Task: estimate the ML-DFT-HSE06 result for Be2RbP3O10 in C2/c.
Answer: optical dielectric constant 2.29

Q: What does ML-DFT-r2SCAN give for Nd4Ti3SnO14 in R-3m?
A: The optical dielectric constant is 5.05.

Q: What does ML-DFT-r2SCAN give for Gd2SO6 in P4_2/mnm?
A: The electronic part of the relative permittivity at the r²SCAN level is 3.94.

Task: estimate the ML-DFT-r2SCAN result for Na23MgTh12N24 in Cm.
Answer: electronic part of the relative permittivity at the r²SCAN level 5.92